Estimated by a model fitted to DFT

* Al(001)/WO3(−101): ML-estimated r²SCAN+rVV10 (remark: this method failed a lab check: a work of adhesion's change between two substrates) interfacial cleavage energy 1.19 J/m^2
* SrSn(111) [Cmcm] grown on MgGeP2(110) [I-42d]: ML-estimated r²SCAN+rVV10 (remark: this method failed a lab check: work of separation) work of separation (WoS) 1.27 J/m^2
* NbRh3(110) [Pm-3m] grown on AlP(110) [F-43m]: ML-estimated r²SCAN+rVV10 (remark: this method failed a lab check: work of separation) work of separation (WoS) 3.59 J/m^2
* Fm-3m Al(110) on Pm-3m HoTl(110): ML-estimated r²SCAN+rVV10 work of separation (WoS) 1.91 J/m^2
* C2/c Y2GeO5(20-1) on P42/mnm ZnF2(100): ML-estimated r²SCAN+rVV10 work of separation (WoS) 1.29 J/m^2
* I4/mcm Co2B(101) on Pnma CoB(210): ML-estimated r²SCAN+rVV10 work of separation (WoS) 4.32 J/m^2
* TaN(10-10) [P-6m2] grown on SnO2(110) [P42/mnm]: ML-estimated r²SCAN+rVV10 (remark: this method failed a lab check: work of separation) work of separation (WoS) 1.3 J/m^2
* MgPdF6(0001) [R-3] grown on AlPO4(0001) [P3121]: ML-estimated r²SCAN+rVV10 work of separation (WoS) 1.76 J/m^2
* Fm-3m Ag(100) on I-42d MgSiAs2(001): ML-estimated r²SCAN+rVV10 (remark: this method failed a lab check: work of separation) work of separation (WoS) 1.42 J/m^2
* Pnma CaZrO3(100) on P31c Si3N4(10-10): ML-estimated r²SCAN+rVV10 work of separation (WoS) 3.66 J/m^2
* Sr(0001) [P63/mmc] grown on SnO(001) [P4/nmm]: ML-estimated r²SCAN+rVV10 (remark: this method failed a lab check: work of separation) work of separation (WoS) 0.68 J/m^2
* Ta(100) [Im-3m] grown on RuSb2(101) [Pnnm]: ML-estimated r²SCAN+rVV10 (remark: this method failed a lab check: work of separation) work of separation (WoS) 3.53 J/m^2
* F-43m NiMnSb(100) on R32 Ni3Se2(10-11): ML-estimated r²SCAN+rVV10 work of separation (WoS) 2.21 J/m^2
* Zr2Ni(101) [I4/mcm] grown on SrAgP(10-10) [P63/mmc]: ML-estimated r²SCAN+rVV10 (remark: this method failed a lab check: work of separation) work of separation (WoS) 1.91 J/m^2
* Sb2Te(0001) [P-3m1] grown on Ca2Pt3O8(0001) [R-3m]: ML-estimated r²SCAN+rVV10 (remark: this method failed a lab check: work of separation) work of separation (WoS) 0.43 J/m^2
* ScSb(100) [Fm-3m] grown on WC(10-11) [P-6m2]: ML-estimated r²SCAN+rVV10 work of separation (WoS) 2.39 J/m^2
* P42/mnm TaO2(100) on P3121 AlPO4(10-10): ML-estimated r²SCAN+rVV10 (remark: this method failed a lab check: work of separation) work of separation (WoS) 1.39 J/m^2
* NiAs(10-10) [P63/mmc] grown on RuSb2(110) [Pnnm]: ML-estimated r²SCAN+rVV10 (remark: this method failed a lab check: work of separation) work of separation (WoS) 1.42 J/m^2
* Zr2InN(0001) [P63/mmc] grown on NaF(100) [Fm-3m]: ML-estimated r²SCAN+rVV10 (remark: this method failed a lab check: work of separation) work of separation (WoS) 0.29 J/m^2
* Pca21 Bi2MoO6(100) on Cmc21 SrBi2Ta2O9(100): ML-estimated r²SCAN+rVV10 work of separation (WoS) 0.91 J/m^2
* Au(100) [Fm-3m] grown on Bi2Te2Se(0001) [R-3m]: ML-estimated r²SCAN+rVV10 (remark: this method failed a lab check: work of separation) work of separation (WoS) 0.92 J/m^2
* Fm-3m Au(111) on P42/mnm MoO2(001): ML-estimated r²SCAN+rVV10 work of separation (WoS) 1.45 J/m^2
* TaIr3(111) [Pm-3m] grown on Ti2InN(0001) [P63/mmc]: ML-estimated r²SCAN+rVV10 work of separation (WoS) 5.79 J/m^2
* PtGe2(110) [Pnnm] grown on Fe4N(111) [Pm-3m]: ML-estimated r²SCAN+rVV10 work of separation (WoS) 2.93 J/m^2